Surrogate-model predictions

Task: estimate the surrogate HSE06 result for Re substituting for Ga next to a single Mn atom replacing Ga in wurtzite GaN.
Answer: pair binding energy (Mn_Ga(-1) + Re_Ga(+2) → Mn_Ga–Re_Ga(+1)) 1.22 eV